* Co contact to α-Ga₂O₃(0001): ML-r2SCAN with HSE06 band edges (remark: this method failed a lab check) electron barrier 1.32 eV
* YPb₂ contact to Ge(001): ML-r2SCAN with HSE06 band edges (remark: this method failed a lab check) electron barrier 0.24 eV
* Ta₂Ni contact to Si(111): ML-r2SCAN with HSE06 band edges (remark: this method failed a lab check) electron barrier 0.51 eV
* Ag₃Sb contact to GaN(0001̄): ML-r2SCAN with HSE06 band edges (remark: this method failed a lab check) electron barrier 2.21 eV
* VSi2 on AlN(000-1): ML-r2SCAN with HSE06 band edges (remark: this method failed a lab check) electron barrier 1.93 eV
* IrTe₂ contact to Ga₂AsSb(001): ML-r2SCAN with HSE06 band edges (remark: this method failed a lab check) electron barrier 0.29 eV
* TiSb contact to c-BN(110): ML-r2SCAN with HSE06 band edges (remark: this method failed a lab check) electron barrier 3.02 eV
* VNi₂Ga contact to AlGaN₂(101̄0): ML-r2SCAN with HSE06 band edges (remark: this method failed a lab check) electron barrier 1.77 eV
* Sc₅Si₃ contact to InP(110): ML-r2SCAN with HSE06 band edges (remark: this method failed a lab check) electron barrier 0.21 eV
* Sc₃Si₅ contact to AlP(001): ML-r2SCAN with HSE06 band edges (remark: this method failed a lab check) electron barrier 0.32 eV
* VPd₃ contact to InGaAs₂(110): ML-r2SCAN with HSE06 band edges (remark: this method failed a lab check) electron barrier -0.01 eV
* Ir₂P contact to SiGe(110): ML-r2SCAN with HSE06 band edges (remark: this method failed a lab check) electron barrier 0.71 eV
* YCu₂ contact to AlN(101̄0): ML-r2SCAN with HSE06 band edges (remark: this method failed a lab check) electron barrier 2.72 eV
* Ta₂B contact to 6H-SiC(0001): ML-r2SCAN with HSE06 band edges (remark: this method failed a lab check) electron barrier 0.78 eV
* ErGa₃ contact to 4H-SiC(0001): ML-r2SCAN with HSE06 band edges (remark: this method failed a lab check; 4f levels left out) electron barrier 1.26 eV
* ZrAs on AlSb(001): ML-r2SCAN with HSE06 band edges (remark: this method failed a lab check) electron barrier 0.99 eV
* V3Pd on Si(001): ML-r2SCAN with HSE06 band edges (remark: this method failed a lab check) electron barrier 0.48 eV
* NiSi contact to Ge(001): ML-r2SCAN with HSE06 band edges (remark: this method failed a lab check) electron barrier 0.58 eV
* LaSe contact to Si(001), with Li segregated at the interface: ML-r2SCAN with HSE06 band edges (remark: this method failed a lab check) electron barrier 0.49 eV
* LaRu2 on 4H-SiC(000-1): ML-r2SCAN with HSE06 band edges (remark: this method failed a lab check) electron barrier 1.44 eV
* Re₂P contact to AlGaN₂(0001̄): ML-r2SCAN with HSE06 band edges (remark: this method failed a lab check) electron barrier 1.40 eV
* CuAl₂ contact to Si(001), with As segregated at the interface: ML-r2SCAN with HSE06 band edges (remark: this method failed a lab check) electron barrier 0.35 eV
* YSi contact to Ge(001): ML-r2SCAN with HSE06 band edges (remark: this method failed a lab check) electron barrier 0.38 eV
* YAs contact to BP(001): ML-r2SCAN with HSE06 band edges (remark: this method failed a lab check) electron barrier 1.06 eV
* V₃Ir contact to InGaP₂(110): ML-r2SCAN with HSE06 band edges (remark: this method failed a lab check) electron barrier 0.80 eV
* TaPt₂ contact to BP(110): ML-r2SCAN with HSE06 band edges (remark: this method failed a lab check) electron barrier 1.35 eV
* ZrIr3 on ZnSe(110): ML-r2SCAN with HSE06 band edges (remark: this method failed a lab check) electron barrier 0.79 eV
* MoB on Si(001), with segregated Sb: ML-r2SCAN with HSE06 band edges (remark: this method failed a lab check) electron barrier 0.45 eV
* YB2 on InP(110): ML-r2SCAN with HSE06 band edges (remark: this method failed a lab check) electron barrier 0.27 eV
* TiCu2Al on InAlP2(001): ML-r2SCAN with HSE06 band edges (remark: this method failed a lab check) electron barrier 0.91 eV
* V₂AlC contact to Ge(001): ML-r2SCAN with HSE06 band edges (remark: this method failed a lab check) electron barrier 0.52 eV
* Ni₃B contact to ZnO(0001̄): ML-r2SCAN with HSE06 band edges (remark: this method failed a lab check) electron barrier -0.16 eV